BaSrV4N8 (space group C2/m, No. 12), T/K = 300 by ML-r2SCAN meta-GGA => κ_lat without phonon-isotope scattering 4.7 W m-1 K-1